Machine-learning estimates, not calculations

| crystal | theory | remark | result |
|---|---|---|---|
| P6/mmm YB2(11-20) on Fd-3m TiW(110) [bcc (110)] | estimated r2SCAN+rVV10 | - | separation work 3.39 J/m^2 |
| Cd(0001) on LaScO3(010) (orthorhombic perovskite structure) | estimated r2SCAN+rVV10 | this method failed a lab check: a work of adhesion's change between two substrates | ideal work of separation (W_sep) 1.11 J/m^2 |
| Cmcm TaB(111) on Fm-3m Ac(111) | estimated r2SCAN+rVV10 | - | separation work 2.72 J/m^2 |
| Sr4As2O(001) grown on InSe(0001) (P6_3/mmc) | estimated r2SCAN+rVV10 | - | separation work 0.45 J/m^2 |
| cubic TaN(100) grown on PrCd(100) | estimated r2SCAN+rVV10 | - | separation work 2.04 J/m^2 |
| Nb2GaC(10-10) grown on BaCl2(100) | estimated r2SCAN+rVV10 | this method failed a lab check: work of separation | separation work 0.58 J/m^2 |
| SrPd2(111) grown on CuAu3(111) | estimated r2SCAN+rVV10 | - | separation work 2.17 J/m^2 |
| Mo2B(001) grown on LaMg3(110) | estimated r2SCAN+rVV10 | - | separation work 2.88 J/m^2 |
| Fm-3m Rh(111) on Pnma Co2Si(100) | estimated r2SCAN+rVV10 | - | separation work 4.66 J/m^2 |
| NdRhO3(100) grown on AlGaN2(100) [wurtzite (11-20)] | estimated r2SCAN+rVV10 | - | separation work 2.43 J/m^2 |
| SrMg2N2(10-11) grown on BaGeF6(10-10) | estimated r2SCAN+rVV10 | - | separation work 0.51 J/m^2 |
| PbTe(110) grown on CuGaS2(110) | estimated r2SCAN+rVV10 | - | separation work 0.46 J/m^2 |
| P6322 Ni3N(0001) on P-31m Ta2N(0001) | estimated r2SCAN+rVV10 | - | separation work 6.13 J/m^2 |
| DyH2(111) grown on YMg(110) | estimated r2SCAN+rVV10 | - | separation work 1.47 J/m^2 |
| Sb(0001) in contact with brookite-structured TiO2(001) | estimated r2SCAN+rVV10 | this method failed a lab check: a work of adhesion's change between two substrates | ideal work of separation (W_sep) 0.28 J/m^2 |
| Pnnm Pd2B(010) on Fm-3m ThSe(100) | estimated r2SCAN+rVV10 | - | separation work 2.02 J/m^2 |